Machine-learning estimates, not calculations

1. corundum (Al2O3), first-neighbour pair formed by F substituting for O and an extra C atom between lattice sites: ML-predicted HSE06 binding energy (positive if they attract) (F_O(+1) + C_i(-2) → F_O–C_i(-1)) 1.89 eV
2. monoclinic HfO2, iron at a hafnium site paired with indium at a hafnium site: ML-predicted HSE06 energy gain upon Fe_Hf(-2) + In_Hf(-1) → Fe_Hf–In_Hf(-3) -0.34 eV
3. 4H-SiC, nearest-neighbour configuration of Ba on the Si sublattice and Sn occupying one Si site: ML-predicted HSE06 energy released by the reaction Ba_Si(+1) + Sn_Si(0) → Ba_Si–Sn_Si(+1) 0.03 eV